Compound, Space group, Method, Mean sound velocity v_m [km s⁻¹]
Zr2Ni2Pd2InAl, P-4m2, ML-r2SCAN, 2.42
YAgThTe4, P21/m, ML-r2SCAN, 1.86
NbVC, P3m1, ML-r2SCAN, 4.19
Mn3Co2PtZn3, P-62m, ML-r2SCAN, 2.73
ScIr3C, Pm-3m, ML-r2SCAN, 3.18
TiNi6Cu, P4/mmm, ML-r2SCAN, 3.60
VAgSr2, P4/mmm, ML-r2SCAN, 2.12
Ni11Ge3Se2, I4/mmm, ML-r2SCAN+rVV10, 2.88
ScBi5Pt2Rh2, P-62m, ML-r2SCAN, 1.65
Ca3InAlSi2, Imm2, ML-r2SCAN, 3.90
BaTeS3, Cmc21, ML-r2SCAN+rVV10, 2.06
RhZn2In6, Immm, ML-r2SCAN, 2.12
C8H6FNO, P21, ML-r2SCAN+rVV10, 2.11
V6CoRh, Pm-3, ML-r2SCAN, 4.31
BaNiZn2, Cmcm, ML-r2SCAN, 2.11
Cs3NbO6, P21/c, ML-r2SCAN, 1.73
ScAu, Cmcm, ML-r2SCAN, 1.68
Mg2Co2Ni2PdAl, P-4m2, ML-r2SCAN, 3.62
Sc8NSe3O4, Pmmm, ML-r2SCAN, 4.47
BaFe2AsN, Cmcm, ML-r2SCAN, 3.27
Sc2ZnSn2, P4/mbm, ML-r2SCAN, 2.71
YLuGa2, Amm2, ML-r2SCAN, 2.95
Fe2CoPt4N, P4mm, ML-r2SCAN, 2.64
Zr2RhSi, Amm2, ML-r2SCAN, 3.19
Ta4Mn6Nb4CoCu, I4mm, ML-r2SCAN, 3.30
CdSn2As2, R-3m, ML-r2SCAN+rVV10, 2.27
LiMnPaO5, C2/c, ML-r2SCAN+U, 3.22
CaHf4Pd5, P4/mmm, ML-r2SCAN, 2.03
Te3SeO8, P-1, ML-r2SCAN+rVV10, 2.21
AgCo2O4, Cm, ML-r2SCAN+U, 3.12
Sr5Sn2Bi, I4/mcm, ML-r2SCAN, 2.35
Sr3ZnPtO6, R-3c, ML-r2SCAN, 3.19